Surrogate-model predictions for real and hypothetical materials (not first-principles results):

ClCs4F2H (P2/m, No. 10) by ML-r²SCAN + spin-orbit coupling => Eg (r2SCAN+SOC) 3.7 eV
Bi3I7Po (P3m1, No. 156) by ML-r²SCAN + spin-orbit coupling => Eg (r2SCAN+SOC) 0.9 eV
CsKSe3 (P2_1/m, No. 11) by ML-r²SCAN + spin-orbit coupling => Eg (r2SCAN+SOC) 1.0 eV
Ag2SnZnBr6 (R3) by ML-r²SCAN + spin-orbit coupling => Eg (r2SCAN+SOC) 2.5 eV
B3CaNb3O13 (P-1, No. 2) by ML-r²SCAN + spin-orbit coupling => Eg (r2SCAN+SOC) 3.3 eV
GaInO5Sr2 (Cmc2_1, No. 36) by ML-r²SCAN + spin-orbit coupling => Eg (r2SCAN+SOC) 3.0 eV
N2O7W (P-4, No. 81) by ML-r²SCAN + spin-orbit coupling => Eg (r2SCAN+SOC) 2.0 eV
Br6HfSr (C2/m, No. 12) by ML-r²SCAN + spin-orbit coupling => Eg (r2SCAN+SOC) 3.3 eV
AuBaBiPbSe6Sn (P-1, No. 2) by ML-r²SCAN + spin-orbit coupling => Eg (r2SCAN+SOC) 0.7 eV
C15H19NO3S (P-1, No. 2) by ML-r²SCAN + spin-orbit coupling => Eg (r2SCAN+SOC) 3.9 eV
F6Hg3SiTe2 (C2/m, No. 12) by ML-r²SCAN + spin-orbit coupling => Eg (r2SCAN+SOC) 2.5 eV
CuF4Pd (I4/mcm, No. 140) by ML-r²SCAN + spin-orbit coupling => Eg (r2SCAN+SOC) 0.9 eV
FHOTl2 (P2_1/m, No. 11) by ML-r²SCAN + spin-orbit coupling => Eg (r2SCAN+SOC) 2.1 eV
InMn2O6Ta (R3, No. 146) by ML-r²SCAN + spin-orbit coupling => Eg (r2SCAN+SOC) 2.4 eV
Au3Hf4K3Na2O12 (C2/m, No. 12) by ML-r²SCAN + spin-orbit coupling => Eg (r2SCAN+SOC) 2.6 eV
Ba2ZrTiS6 (R-3m) by ML-r²SCAN + spin-orbit coupling => Eg (r2SCAN+SOC) 0.2 eV
C2F9N2Na2O3Sb5Te2 (P-1, No. 2) by ML-r²SCAN + spin-orbit coupling => Eg (r2SCAN+SOC) 2.4 eV
AgAuBr2Mg4O16 (P2_1/c, No. 14) by ML-r²SCAN + spin-orbit coupling => Eg (r2SCAN+SOC) 1.5 eV
AsCaMg2N (P4/mmm, No. 123) by ML-r²SCAN + spin-orbit coupling => Eg (r2SCAN+SOC) 0.5 eV
Ba2CaBi6Ta6O27 (Immm) by ML-r²SCAN + spin-orbit coupling => Eg (r2SCAN+SOC) 2.5 eV
BiK4Np2O15Sc3 (P-1, No. 2) by ML-r²SCAN + spin-orbit coupling => Eg (r2SCAN+SOC) 0.8 eV
F8InNa5 (Cmmm, No. 65) by ML-r²SCAN + spin-orbit coupling => Eg (r2SCAN+SOC) 6.0 eV
BaBe2F8Sr (I-4, No. 82) by ML-r²SCAN + spin-orbit coupling => Eg (r2SCAN+SOC) 8.1 eV
BCa3N3 (P6_3/m, No. 176) by ML-r²SCAN + spin-orbit coupling => Eg (r2SCAN+SOC) 1.6 eV
C6H5Cl3OMo (P2_1, No. 4) by ML-r²SCAN + spin-orbit coupling => Eg (r2SCAN+SOC) 1.8 eV
Ga2SeO2 (I41md) by ML-r²SCAN + spin-orbit coupling => Eg (r2SCAN+SOC) 2.8 eV
CsNa3O2PtS3 (Pna2_1, No. 33) by ML-r²SCAN + spin-orbit coupling => Eg (r2SCAN+SOC) 1.3 eV
AsI3N2Sr6 (C2/m, No. 12) by ML-r²SCAN + spin-orbit coupling => Eg (r2SCAN+SOC) 2.0 eV
BiBrGa2O4 (P-1, No. 2) by ML-r²SCAN + spin-orbit coupling => Eg (r2SCAN+SOC) 3.3 eV
AgK3O6Ti2 (C2/m, No. 12) by ML-r²SCAN + spin-orbit coupling => Eg (r2SCAN+SOC) 2.4 eV
Ra4Na3LiIn4F24 (P312) by ML-r²SCAN + spin-orbit coupling => Eg (r2SCAN+SOC) 5.9 eV
C2F5N2Sb (Cmcm, No. 63) by ML-r²SCAN + spin-orbit coupling => Eg (r2SCAN+SOC) 5.0 eV